Within ML-r²SCAN+rVV10, strontium cadmium bismuth antimonide (SrCdBiSb) (I4/mmm, tetragonal) is found to have a bulk over shear modulus of 1.7.
ZrYLa₂Si₂B₃ (P2/m, monoclinic) was studied in ML-DFT-r2SCAN, where its bulk over shear modulus equals 1.5.
Within ML-DFT-r2SCAN, SrY₄Sn₃Rh₃ intermetallic (P3m1, trigonal) is found to have a bulk over shear modulus of 2.3.
Within ML-DFT-r2SCAN, Mg₅CuPt₄ intermetallic (P4/mmm, tetragonal) is found to have a bulk over shear modulus of 2.2.
Within ML-DFT-r2SCAN, terbium rhodium phosphide (TbRh₂P₂) (I4/mmm, tetragonal) is found to have a bulk over shear modulus of 2.1.
Mn₅Si₃Ge₂P₅ (Fmmm, orthorhombic) was studied in ML-DFT-r2SCAN, where its bulk over shear modulus equals 1.3.
Sr2AcPPd4Rh2 (P4/nmm) was studied in ML-DFT-r2SCAN, where its bulk over shear modulus equals 3.1.
Within ML-DFT-r2SCAN, bismuth oxide (BiO₂) (C2/c, monoclinic) is found to have a bulk over shear modulus of 1.7.
Within ML-r²SCAN+rVV10, Li3Cu6P3Se8S4 (Cm) is found to have a bulk over shear modulus of 2.3.
cesium neodymium mercury telluride (CsNdHgTe₃) (Cmcm, orthorhombic) was studied in ML-r²SCAN+rVV10, where its bulk over shear modulus equals 1.6.
Within ML-DFT-r2SCAN, Y₃Cu₂Ni₃ intermetallic (P-62m, hexagonal) is found to have a bulk over shear modulus of 3.1.
Within ML-DFT-r2SCAN, Dy₃Zn₁₁ intermetallic (Immm, orthorhombic) is found to have a bulk over shear modulus of 1.9.
Sc₂NO (P6₃/mmc, hexagonal) was studied in ML-DFT-r2SCAN, where its bulk over shear modulus equals 1.4.
Within ML-DFT-r2SCAN, Ga₂ZnSe₂S₂ (P1, triclinic) is found to have a bulk over shear modulus of 1.6.
VON (I4₁md, tetragonal) was studied in ML-DFT-r2SCAN, where its bulk over shear modulus equals 2.4.
yttrium nickel antimonide (Y₆NiSb₂) (P-62m, hexagonal) was studied in ML-r²SCAN+rVV10, where its bulk over shear modulus equals 1.8.
Within ML-DFT-r2SCAN, scandium copper platinum silicide (ScCuPtSi₂) (I-4m2, tetragonal) is found to have a bulk over shear modulus of 2.5.
Within ML-DFT-r2SCAN, Mg₄Ga₅Ge₃Ir₆Rh₂ (Amm2, orthorhombic) is found to have a bulk over shear modulus of 2.4.
AlSr₂GeP (P2₁/m, monoclinic) was studied in ML-r²SCAN+rVV10, where its bulk over shear modulus equals 1.7.
Within ML-DFT-r2SCAN, indium silver germanide (InAg₅Ge₂) (Cm, monoclinic) is found to have a bulk over shear modulus of 4.6.
Y3Pd3HfTe8 (R-3m) was studied in ML-r²SCAN+rVV10, where its bulk over shear modulus equals 2.6.
ScCr₂Zn intermetallic (Pmma, orthorhombic) was studied in ML-DFT-r2SCAN, where its bulk over shear modulus equals 1.5.
Within ML-DFT-r2SCAN, platinum gallium sulfide (Pt₄Ga₃S₂) (C2/m, monoclinic) is found to have a bulk over shear modulus of 2.8.
Within ML-DFT-r2SCAN, iron platinum phosphide (FePtP₂) (Pmc2₁, orthorhombic) is found to have a bulk over shear modulus of 1.7.
Within ML-DFT-r2SCAN, barium palladium gallium silicide (Ba₂Pd₆GaSi) (R-3m, rhombohedral) is found to have a bulk over shear modulus of 4.0.
Within ML-DFT-r2SCAN, MoPd₆Au intermetallic (P4/mmm, tetragonal) is found to have a bulk over shear modulus of 2.6.
Within ML-DFT-r2SCAN, Hf₃Ru₄Zn intermetallic (R-3m, rhombohedral) is found to have a bulk over shear modulus of 2.3.
lanthanum zirconium titanium germanide (La₄Zr₃TiGe₁₂) (P2/m, monoclinic) was studied in ML-DFT-r2SCAN, where its bulk over shear modulus equals 1.5.
Within ML-DFT-r2SCAN, Ta12Ti11Al8Zn (Amm2) is found to have a bulk over shear modulus of 2.0.
Within ML-DFT-r2SCAN, Ti₂IrAuRh₂ intermetallic (P-6m2, hexagonal) is found to have a bulk over shear modulus of 3.2.
strontium iridium rhodium arsenide (Sr₂IrRh₃As₄) (P-4m2, tetragonal) was studied in ML-DFT-r2SCAN, where its bulk over shear modulus equals 2.7.
calcium magnesium silicide (CaMg₃Si) (P4/nmm, tetragonal) was studied in ML-DFT-r2SCAN, where its bulk over shear modulus equals 1.5.